Approximate values: calculated results with some random noise added.

Q: What is the approximate r²SCAN impurity-vacancy binding energy (positive for attraction) for diffusion of the Re_Ta-V_Ta complex in bcc tantalum? A: 0.2 eV.
Turning to Ru migration by the vacancy mechanism in Rh (Fm-3m, fcc, on Rh's site, paired with a vacancy of Rh), the approximate r²SCAN impurity-vacancy binding energy (positive for attraction) amounts to about -0.02 eV.
Based on approximate r²SCAN, the impurity-vacancy binding energy (positive for attraction) for Ru migration by the vacancy mechanism in Pt (Fm-3m, fcc, on Pt's site, paired with a vacancy of Pt) (remark: The final single points moved r2SCAN's barrier by -0.27 eV, so it depends on the k-points, or on which electronic state a run finds) is estimated at about 0.12 eV.
Property: impurity-vacancy binding energy (positive for attraction); system: diffusion of the Ru_Al-V_Al complex in fcc aluminum; approximate r²SCAN value: 0.0 eV.
Estimated impurity-vacancy binding energy (positive for attraction) for diffusion of the Ni_Mo-V_Mo complex in bcc molybdenum (approximate r²SCAN): 0.30 eV.
Approximate r²SCAN predicts the impurity-vacancy binding energy (positive for attraction) for diffusion of the Ni_Au-V_Au complex in fcc gold (remark: 2 of the search's elastic bands or relaxations gave no result, which could hide a lower path) to be about 0.04 eV.
The approximate r²SCAN impurity-vacancy binding energy (positive for attraction) for diffusion of the Co_Ti-V_Ti complex in hcp titanium (remark: The search reached its limit of time before it had tried every likely hop, so a lower path is likelier than usual) is about 0.27 eV.
Applied to Cu migration by the vacancy mechanism in Rh (Fm-3m, fcc, on Rh's site, paired with a vacancy of Rh), approximate r²SCAN gives the impurity-vacancy binding energy (positive for attraction) as about -0.02 eV.
Note that the approximate r²SCAN impurity-vacancy binding energy (positive for attraction) for Al migration by the vacancy mechanism in Ni (Fm-3m, fcc, on Ni's site, paired with a vacancy of Ni) is about 0.12 eV.
